Surrogate-model predictions

[ML-r2SCAN+rVV10] Mg(0001) on Sc-ended ScB2(11−21) (aluminium diboride structure) (remark: this method has passed no lab check, and failed one on pairs that react): interfacial cleavage energy = 1.42 J m⁻²
[ML-r2SCAN+rVV10] Rh(100) (Fm3̄m) on a TiAl₃(001) (I4/mmm) substrate: work of separation (WoS) = 6.43 J m⁻²
[ML-r2SCAN+rVV10] Au(111) (Fm3̄m) on a BaTe₃(100) (P4̄2₁m) substrate (remark: this method failed a lab check: work of separation): work of separation (WoS) = 0.89 J m⁻²
[ML-r2SCAN+rVV10] LiTl(100) (Pm3̄m) on a SiTe₂(0001) (P3̄m1) substrate: work of separation (WoS) = 1.47 J m⁻²
[ML-r2SCAN+rVV10] SrTl(110) (Pm3̄m) on a TaP(101) (I4₁md) substrate: work of separation (WoS) = 1.88 J m⁻²
[ML-r2SCAN+rVV10] Ni₂In₃(101̄0) (P3̄m1) on a Ti₂O(0001) (P3̄m1) substrate: work of separation (WoS) = 3.9 J m⁻²
[ML-r2SCAN+rVV10] Mo₃B₂(201) (P4/mbm) on a Li(110) (Im3̄m) substrate: work of separation (WoS) = 2.38 J m⁻²
[ML-r2SCAN+rVV10] Ta(110) on In2O3(11−20) (corundum structure) (remark: this method failed a lab check: a work of adhesion's change between two substrates): interfacial cleavage energy = 3.81 J m⁻²
[ML-r2SCAN+rVV10] NiSi(001) (Pnma) on a Mg(0001) (P6₃/mmc) substrate: work of separation (WoS) = 2.08 J m⁻²
[ML-r2SCAN+rVV10] LaRu₂(100) (Fd3̄m) on an AuSn(0001) (P6₃/mmc) substrate: work of separation (WoS) = 3.04 J m⁻²
[ML-r2SCAN+rVV10] P63/mmc Sc2O2S(0001) on Pm-3m BaZrO3(100): work of separation (WoS) = 1.25 J m⁻²
[ML-r2SCAN+rVV10] Fm-3m TiC(100) on Pnma Ir2Si(100): work of separation (WoS) = 3.56 J m⁻²
[ML-r2SCAN+rVV10] Ti₅Se₄(110) (I4/m) on a TaAs₂(201̄) (C2/m) substrate: work of separation (WoS) = 1.68 J m⁻²
[ML-r2SCAN+rVV10] I41/amd Sn(110) on Fm-3m ScS(100): work of separation (WoS) = 0.95 J m⁻²
[ML-r2SCAN+rVV10] CoSi₂(111) (Fm3̄m) on a CaPtO₃(010) (Cmcm) substrate (remark: this method failed a lab check: work of separation): work of separation (WoS) = 1.88 J m⁻²
[ML-r2SCAN+rVV10] YB₆(111) (Pm3̄m) on a NdS(100) (Fm3̄m) substrate: work of separation (WoS) = 1.24 J m⁻²